These calculated values have been blurred a little, so none is exact

Crystal	Symmetry	System	Functional	Remark	Result
HfZrO4	Pc	complex of La replacing a Zr atom and substitutional Ti on the Hf sublattice, an ordered alloy	approximate HSE06	-	complex binding energy with E_F at the conduction band's bottom -0.1 eV
β-Ga2O3	C2/m	Ca replacing a Ga atom next to Ti substituting for Ga	approximate HSE06	-	Fermi-level-dependent binding energy at the host's own trapped hole's level 0.46 eV
hafnon (HfSiO4)	-	P in place of one Si atom next to the Si vacancy	approximate HSE06	P_Si–v_Si(+1) can rearrange into a lower defect; P_Si–v_Si can rearrange into a lower defect; v_Si(0) can rearrange into a lower defect; v_Si can rearrange into a lower defect	stabilization energy of the pair in P_Si(+1) + v_Si(0) → P_Si–v_Si(+1) 0.04 eV
α-Al2O3	-	La_Al substitution paired with Mg replacing an Al atom	approximate HSE06	-	binding energy for E_F pinned at the conduction band's bottom 0.06 eV
4H-SiC	P63mc	scandium in place of one silicon atom beside a B_C substitution	approximate HSE06	B_C–Sc_Si(+3) can rearrange into a lower defect; B_C–Sc_Si(+3) has rearranged away from the named sites; B_C–Sc_Si can rearrange into a lower defect	Fermi-level-dependent binding energy at the valence band's top 2.43 eV
wurtzite GaN	-	complex of substitutional indium on the gallium sublattice and indium substituting for gallium	approximate HSE06	-	binding energy for all-neutral constituents -0.03 eV
rutile SnO2	-	Ga on Sn's site next to Zn on Sn's site	approximate HSE06	the host may rearrange around Ga_Sn–Zn_Sn(0)	defect-pair binding energy for Ga_Sn(0) + Zn_Sn(0) → Ga_Sn–Zn_Sn(0) 1.53 eV
ferroelectric orthorhombic HfO2	-	nearest-neighbor pair of a H_i interstitial and a N atom occupying an O site	approximate HSE06	-	binding energy of the +2 complex 0.52 eV